Estimated by a model fitted to DFT

Compound & Space group & System & Theory & Remark & Result \\
\hline
wurtzite GaN & - & Fe at a Ga site paired with Mn replacing a Ga atom & surrogate HSE06 & shallow levels aren't counted & transition level above valence band (+1/0) 0.92 eV \\
baddeleyite-type HfO2 & - & P_O-Sn_Hf pair & ML-predicted HSE06 & shallow levels aren't counted & ε(-1/-3) referenced to the valence band edge 4.94 eV \\
wurtzite ZnO & P63mc & Si occupying one Zn site with substitutional K on the Zn site as its nearest neighbour & ML-HSE06 & - & defect-pair binding energy for K_Zn(-1) + Si_Zn(+2) → K_Zn–Si_Zn(+1) 1.18 eV \\
rutile SnO2 & - & substitutional Br on the O site and the In-on-Sn substitution on neighbouring sites & ML-HSE06 & - & binding energy of the neutral pair 3.06 eV \\
hexagonal BN & - & interstitial Cu atom and Ti at a site normally held by B side by side & estimated HSE06 & - & binding energy (positive if they attract) (Ti_B(0) + Cu_i(-1) → Ti_B–Cu_i(-1)) 1.83 eV \\
4H-SiC & P63mc & Bi on Si's site next to Si on C's site & ML-predicted HSE06 & - & binding energy (positive if they attract) (Fermi level at the valence band's top) -0.06 eV \\
β-Ga2O3 & - & empty Ga lattice site next to Ca substituting for Ga & ML-predicted HSE06 & - & fixed-charge binding energy for Ca_Ga(-1) + v_Ga(-3) → Ca_Ga–v_Ga(-4) -0.66 eV \\
diamond & - & interstitial C next to interstitial Mn & ML-estimated HSE06 & - & binding energy, neutral complex from neutral partners 5.68 eV \\
monoclinic ZrO2 & P21/c & B on Zr's site next to interstitial O & ML-predicted HSE06 & - & binding energy (positive if they attract) (B_Zr(-1) + O_i(-2) → B_Zr–O_i(-3)) 0.41 eV \\
crystalline InGaZnO4, with Ga and Zn ordered in rows & - & first-neighbour pair formed by the Na_In substitutional defect and a vacant Ga site & ML-estimated HSE06 & - & binding energy (Fermi level at the conduction band's bottom) -1.89 eV \\
rutile (TiO2) & - & nearest-neighbour configuration of substitutional Ta on the Ti site and one C atom in an interstitial position & surrogate HSE06 & - & binding energy (positive if they attract) (Ta_Ti(+1) + C_i(-1) → Ta_Ti–C_i(0)) 0.22 eV \\
Si2N2O & Cmc21 & 0 state of interstitially diffusing Cd, orthorhombic & ML-r2SCAN & - & long-range migration barrier 0.55 eV \\
cubic Sc2O3 & - & Cu_Sc-Mn_i complex & surrogate HSE06 & shallow levels aren't counted & E(-2/-3) − E_VBM 5.58 eV \\
β-Si3N4 & - & O on the N sublattice next to Na occupying one Si site & ML-predicted HSE06 & - & binding energy of the pair in charge state -1 2.93 eV \\
Si & - & W atom at an interstitial site carrying total charge +2, diamond-cubic & ML-predicted r2SCAN & - & rate-limiting migration barrier 1.81 eV \\
alpha-quartz SiO2 & P3221 & F at a site normally held by O immediately neighbouring a single Cd atom replacing Si & ML-predicted HSE06 & shallow levels aren't counted & 0/-1 thermodynamic level (from VBM) 1.68 eV \\